Estimates for ideal, clean interfaces

Within ML-estimated r²SCAN+rVV10, tetragonal Hf3Si2(110) on orthorhombic V6Si5(010) is found to have a separation work of 4.4 J/m^2. Within ML-estimated r²SCAN+rVV10, L12 HfIr3(111) on orthorhombic ScSi(001) is found to have a separation work of 4.1 J/m^2. marcasite-type CuSe2(001) on orthorhombic CaTi2O4(001) was studied in ML-estimated r²SCAN+rVV10, where its separation work equals 1.8 J/m^2. Ag(111) on MgB2(10−11) (aluminium diboride structure) was studied in ML-estimated r²SCAN+rVV10 (remark: this method has passed no lab check, and failed one on pairs that react), where its ideal work of separation (W_sep) equals 1.9 J/m^2. Within ML-estimated r²SCAN+rVV10, CuPd(110)/BN(110) (zinc blende structure) (remark: this method failed its lab check) is found to have an ideal work of separation (W_sep) of 1.6 J/m^2. orthorhombic BaH2(100) on emplectite BiCuS2(001) was studied in ML-estimated r²SCAN+rVV10, where its separation work equals 0.9 J/m^2. Within ML-estimated r²SCAN+rVV10, orthorhombic Ru2Si(001) on cubic NdSe(100) is found to have a separation work of 2.3 J/m^2. Within ML-estimated r²SCAN+rVV10, P4/nmm HfSiS(001) on Fm-3m TiN(100) is found to have a separation work of 0.8 J/m^2. Within ML-estimated r²SCAN+rVV10, α-Pt2Si(112) on orthorhombic Cr3C2(001) is found to have a separation work of 3.8 J/m^2. Within ML-estimated r²SCAN+rVV10, P63/mmc Re(10-10) on I4/mcm Hf2Si(001) is found to have a separation work of 5.1 J/m^2. Within ML-estimated r²SCAN+rVV10, Fm-3m Au(111) on R-3c LaCuO3(11-20) is found to have a separation work of 1.4 J/m^2. Within ML-estimated r²SCAN+rVV10, hexagonal Ti2AlC(0001) on cubic Rb2O(111) (remark: this method failed a lab check: work of separation) is found to have a separation work of 0.4 J/m^2. tetragonal CdZnTe2(001) [zincblende (100)] on cubic BaO(100) was studied in ML-estimated r²SCAN+rVV10, where its separation work equals 0.7 J/m^2. P6/mmm NbB2(11-20) on P63/mmc Ru(10-11) was studied in ML-estimated r²SCAN+rVV10, where its separation work equals 5 J/m^2. Within ML-estimated r²SCAN+rVV10, tetragonal WSi2(001) on fcc Au(100) is found to have a separation work of 2.9 J/m^2. Within ML-estimated r²SCAN+rVV10, cubic Fe(110) on tetragonal ScPO4(110) (remark: this method failed a lab check: work of separation) is found to have a separation work of 1 J/m^2. Within ML-estimated r²SCAN+rVV10, hexagonal NbSi2(10-10) on cubic KBr(100) (remark: this method failed a lab check: work of separation) is found to have a separation work of 0.7 J/m^2. Within ML-estimated r²SCAN+rVV10, B2 ErMg(111) on B1 NaI(110) (remark: this method failed a lab check: work of separation) is found to have a separation work of 0.7 J/m^2. Within ML-estimated r²SCAN+rVV10, MAX-phase Ti2AlN(0001) on tetragonal ZnF2(100) (remark: this method failed a lab check: work of separation) is found to have a separation work of 3.3 J/m^2. cubic CsAu(110) on orthorhombic Sr2SnS4(100) was studied in ML-estimated r²SCAN+rVV10, where its separation work equals 0.6 J/m^2. Within ML-estimated r²SCAN+rVV10, Pnnm CuSe2(010) on Immm RbO(001) (remark: this method failed a lab check: work of separation) is found to have a separation work of 0.3 J/m^2. monoclinic Ba2ZnO3(001) on tetragonal PrOCl(001) was studied in ML-estimated r²SCAN+rVV10, where its separation work equals 0.5 J/m^2. Within ML-estimated r²SCAN+rVV10, P-6m2 NbN(10-10) on Pm-3m TmTl(110) is found to have a separation work of 2.5 J/m^2. Within ML-estimated r²SCAN+rVV10, cubic Ca(111) on cubic AlP(111)A (remark: this method failed a lab check: work of separation) is found to have a separation work of 1.9 J/m^2. bcc Mo(100) on tetragonal Nb4N5(001) was studied in ML-estimated r²SCAN+rVV10, where its separation work equals 5.2 J/m^2. cubic ScSe(100) on cubic ScPt(110) was studied in ML-estimated r²SCAN+rVV10, where its separation work equals 1.2 J/m^2. Within ML-estimated r²SCAN+rVV10, monoclinic Cu2SiSe3(010) on rhombohedral TiNb3O6(10-11) is found to have a separation work of 1.2 J/m^2. Within ML-estimated r²SCAN+rVV10, B2 TiTc(110) on monoclinic LaTaO4(100) (remark: this method failed a lab check: work of separation) is found to have a separation work of 1.5 J/m^2. Within ML-estimated r²SCAN+rVV10, fluorite-type NiSi2(111) on trigonal CaI2(0001) (remark: this method failed a lab check: work of separation) is found to have a separation work of 0.3 J/m^2. Within ML-estimated r²SCAN+rVV10, V(110)/LaAlO3(10−14) (rhombohedral perovskite type) (remark: this method failed a lab check: a work of adhesion's change between two substrates) is found to have an ideal work of separation (W_sep) of 2.4 J/m^2. Within ML-estimated r²SCAN+rVV10, rutile IrO2(101) on hexagonal PrBr3(10-10) (remark: this method failed a lab check: work of separation) is found to have a separation work of 0.8 J/m^2. cubic GeTe(100) on lorándite TlAsS2(001) was studied in ML-estimated r²SCAN+rVV10, where its separation work equals 0.4 J/m^2.